Properties predicted by machine learning for materials that may not exist

We ran ML-r²SCAN on ScTl2Mg (P4mm) and found that its volume is 23.8 Å³ per atom. We ran ML-r2SCAN+rVV10 on C$_{7}$H$_{7}$N$_{5}$O$_{3}$ (P$\bar{1}$) and found that its longitudinal sound speed is 4.13 km/s. We ran ML-r²SCAN on Mg6In4Sn10Au15 (I4mm) and found that its states at Fermi level is 0.337 per eV per atom. We ran ML-r2SCAN+U on MoNiO$_{6}$S$_{2}$ (Fm$\bar{3}$m) (for T = 300 K) and found that its four phonon percent of heat carrying phonons scattering is 12.9.